Approximate values from a learned model for materials that may not exist.

| Compound | Symmetry | Method | Vibrational free energy at 600 K [meV per atom] |
|---|---|---|---|
| YTe2 | P4/nmm, tetragonal | ML-r2SCAN+rVV10 | -231 |
| YAgHfSe4 | Imma, orthorhombic | ML-r2SCAN | -202 |
| Ag3CrS4F | P-43m | ML-r2SCAN | -180 |
| CaBiAlTeSe3 | P1 | ML-r2SCAN+rVV10 | -199 |
| Mn2MoSi | Imm2 | ML-r2SCAN | -106 |
| RaAt2 | Fm-3m, cubic | ML-r2SCAN | -310 |
| CuZn2InSe4 | I-4 | ML-r2SCAN+rVV10 | -182 |
| Zn2Pd3O8 | R-3m | ML-r2SCAN | -32 |
| Li6LaAl4As5N2 | I-42d, tetragonal | ML-r2SCAN | -79 |
| MgBe2As2 | P-3m1, trigonal | ML-r2SCAN | -88 |
| SrPtGeO5 | P31, trigonal | ML-r2SCAN | -49 |
| BaLa2Ta2TiN8 | Cmce, orthorhombic | ML-r2SCAN | -70 |